{"compound": "cubic La2O3(110)/Ca3BiN(110) heterojunction", "method": "ML-r²SCAN+rVV10 with HSE06 band edges", "valence offset (film less substrate) [eV]": -4.10}